Quick answer: Na1.95Cu0.05Ge2Te5 has a room-temperature ML-estimated bandgap of 0.61 electron volts. Quick answer: BaCrS4 has a room-temperature ML-estimated bandgap of 1.5 electron volts. Quick answer: Li4.3Ga0.7WO6 has a room-temperature ML-estimated bandgap of 3.5 electron volts. Quick answer: K6Tl6Pd3SeI22 has a room-temperature ML-estimated bandgap of 1.3 electron volts. Quick answer: BaTi0.37Zr0.63O3 has a room-temperature ML-estimated bandgap of 3.6 electron volts. Quick answer: SbPNi has a room-temperature ML-estimated bandgap of 0.07 electron volts. Quick answer: CsMnTlCl4 has a room-temperature ML-estimated bandgap of 3.7 electron volts. Quick answer: LiCdAs has a room-temperature ML-estimated bandgap of 0.56 electron volts. Quick answer: V3Cu3O8 has a room-temperature ML-estimated bandgap of 0.48 electron volts. Quick answer: SiS3 has a room-temperature ML-estimated bandgap of 3.1 electron volts. Quick answer: Ni0.1Sr0.9O has a room-temperature ML-estimated bandgap of 3.5 electron volts. Quick answer: Na3Ta2AsSe11 has a room-temperature ML-estimated bandgap of 1.7 electron volts. Quick answer: Dy2CuO4 has a room-temperature ML-estimated bandgap of 1.6 electron volts. Quick answer: Cs2ZnTe2 has a room-temperature ML-estimated bandgap of 3.0 electron volts. Quick answer: Sr2GeS4 has a room-temperature ML-estimated bandgap of 3.3 electron volts. Quick answer: Mn0.08Cr1.92O3 has a room-temperature ML-estimated bandgap of 3.4 electron volts.